Machine-learning estimates, not calculations

## wurtzite GaN, complex of P substituting for N and an extra, interstitial Cl atom
surrogate HSE06 results
stabilization energy of the pair in P_N(+1) + Cl_i(+1) → P_N–Cl_i(+2): 0.37 eV

## α-Al2O3, C_Al substitution paired with a Sc_Al substitution
ML-estimated HSE06 results
remark: shallow levels aren't counted
transition level above valence band (+3/+2): 0.21 eV

## β-Ga2O3, V_O-Ga_i pair
estimated HSE06 results
energy released by the reaction v_O(+2) + Ga_i(+3) → v_O–Ga_i(+5): -1.46 eV

## ZrSiO4 [I41/amd], C_int with charge -2, zircon-type
ML-predicted r2SCAN results
migration energy: 1.26 eV

## alpha-SnO [P4/nmm], complex of a Si_Sn substitution and an extra, interstitial N atom
ML-predicted HSE06 results
binding energy associated with Si_Sn(0) + N_i(-1) → Si_Sn–N_i(-1): 0.52 eV

## wurtzite ZnO [P63mc], Mg_Zn-Re_Zn pair
ML-HSE06 results
remark: shallow levels aren't counted
+2/+1 transition level relative to the CBM (downward): 0.58 eV

## GaSb [F-43m], vanadium migration by the interstitial mechanism, zinc-blende, charge 0
ML-predicted hybrid DFT (HSE06) results
migration barrier: 0.85 eV

## rutile TiO2 [P42/mnm], complex of interstitial Cu and one F atom in place of a host O atom at nearest-neighbour separation
surrogate HSE06 results
remark: shallow levels aren't counted
distance of the +4/+3 level below the conduction band: 3.17 eV

## Si2N2O [Cmc21], I on N's site next to interstitial vanadium (V, which isn't a vacancy)
ML-predicted HSE06 results
association energy for (I_N–vanadium_i)[3-] from I_N[2-] + vanadium_i[-] (energy cost of separating the pair): 0.2 eV

## zinc-blende InP, nearest-neighbour configuration of Ca substituting for In and the Fe_i defect
estimated HSE06 results
remark: shallow levels aren't counted
ε(+1/0) above the valence band maximum: 0.56 eV

## HfSiO4, Co interstitial, q = +2, zircon-type
estimated r2SCAN results
energy barrier for diffusion (excluding formation): 0.58 eV

## cubic CaF2, Y at a site normally held by Ca as a nearest neighbour of C on the F sublattice
estimated HSE06 results
remark: shallow levels aren't counted
location of ε(0/-1) above the valence band edge: 5.86 eV

## wurtzite AlN [P63mc], phosphorus on the nitrogen site paired with sulfur on the nitrogen site
ML-estimated HSE06 results
remark: shallow levels aren't counted
CBM-referenced depth of ε(+2/+1): 4.97 eV

## molybdenite (MoS2) [P63/mmc], Ta on the Mo sublattice in the first coordination shell of a single Y atom replacing Mo
surrogate HSE06 results
binding energy (attraction positive) for Ta_Mo(-1) + Y_Mo(-2) → Ta_Mo–Y_Mo(-3): -0.87 eV

## α-quartz SiO2, Y at a site normally held by Si paired with substitutional C on the Si site at nearest-neighbour distance
ML-estimated HSE06 results
energy lowering upon pairing, C_Si(+1) + Y_Si(+1) → C_Si–Y_Si(+2): 0.99 eV

## SiGe, ordered as zinc blende (the real alloy is random), S on Si's site next to a vacancy of Si
ML-estimated HSE06 results
remark: shallow levels aren't counted
thermodynamic +1/0 level above the valence band: 0.22 eV

## zinc-blende GaP, F at a site normally held by P with one B atom in place of a host Ga atom as its nearest neighbour
estimated HSE06 results
remark: shallow levels aren't counted
+1/0 ionization level above the VBM: 1.09 eV

## In2O3 [Ia-3], vacancy-mediated W_In (V_In partner) in charge state 0, bixbyite
ML-estimated r2SCAN results
activation energy for migration: 3.38 eV

## polar orthorhombic HfO2 [Pca21], F_O-P_O pair
ML-predicted HSE06 results
binding energy at E_F = mid-gap: 0.4 eV

## diamond cubic Si, nearest-neighbor pair of O on the Si site and a Bi atom occupying a Si site
ML-HSE06 results
complex binding energy for total charge +1: 1.49 eV

## zinc-blende ZnS, N at an interstitial site directly beside substitutional Lu on the Zn site
ML-predicted HSE06 results
energy gain upon Lu_Zn(+1) + N_i(0) → Lu_Zn–N_i(+1): 0.5 eV

## quartz-type GeO2, single Be interstitial immediately neighbouring substitutional O on the Ge site
surrogate HSE06 results
remark: shallow levels aren't counted
+2/+1 level, VBM-referenced: 2.03 eV

## ZrO2 [P42/nmc], Fe migration by the interstitial mechanism, tetragonal, charge +2
estimated r2SCAN results
diffusion barrier: 1.9 eV

## TiSi2 [Fddd], Ba_Si with a neighbouring V_Si, C54
estimated r2SCAN results
migration barrier: 2.12 eV

## h-BN [P63/mmc], Na at a site normally held by B immediately neighbouring the C-on-N substitution
surrogate HSE06 results
remark: shallow levels aren't counted
-2/-3 level relative to the VBM: 4.92 eV

## Y2O3 [Ia-3], P migration by the interstitial mechanism, bixbyite, charge -1
surrogate HSE06 results
migration enthalpy: 1.43 eV

## Cu2O [Pn-3m], P_O-H_i pair
surrogate HSE06 results
binding energy for P_O(-1) + H_i(0) → P_O–H_i(-1): 0.11 eV

## InGaZnO4 [P2/m], first-neighbour pair formed by Li occupying one Zn site and the Al_In substitutional defect, an ordered alloy
ML-HSE06 results
binding energy, neutral complex from neutral partners: 0.11 eV

## 2H-WS2, Se occupying one S site as a nearest neighbour of interstitial H
ML-HSE06 results
neutral-state association energy: 0.01 eV

## 3C-SiC, interstitial vanadium diffusion, q=0
ML-r2SCAN results
migration barrier: 2.02 eV

## C [Fd-3m], O_C-N_i complex
ML-HSE06 results
remark: shallow levels aren't counted
ε(0/-1) above the valence band maximum: 3.89 eV

## 2H-WSe2, complex of an As atom occupying a Se site and Hf on the W site
ML-estimated HSE06 results
remark: shallow levels aren't counted
transition level above valence band (-1/-2): 0.82 eV